Neither calculated nor measured, every value below is a machine-learned model's estimate of what the named method would find. Some random noise has been added.

Entry for B on the Ge sublattice at the interface of Ge(111) with an overlayer of Ni3Si (Cu3Au type) (remark: an idealized interface): ML-predicted r2SCAN best-site segregation energy (interface minus semiconductor interior) = -0.4 eV.
Going by ML-predicted r2SCAN, the segregation energy (minimum dopant energy over interface sites minus its energy within the semiconductor) for substitutional Ga on the Si site at the interface of TiAl on Si(001) (remark: an idealized interface) should be -1.0 eV.
Next is a single Al interstitial at the buried interface of amorphous Hf0.5Zr0.5O1.45N0.36-covered Si(001) (remark: an idealized interface; a learned potential made the glass), where ML-predicted r2SCAN puts the best-site segregation energy (interface minus semiconductor interior) at about -4.0 eV.
In this work, the stepwise interstitial binding energy for germanium containing the Co_i defect attached to a vacancy whose nearest neighbours include three Te (remark: all defects neutral) at the ML-predicted HSE06 level is 2.0 eV.
In the ML-predicted r2SCAN description of an interface holding C at 8.4 atoms per nm² between RuAl(110) and MnP-type NiGe(011) (remark: not checked against measurements), the relaxed work of separation is about 1.7 J/m2.
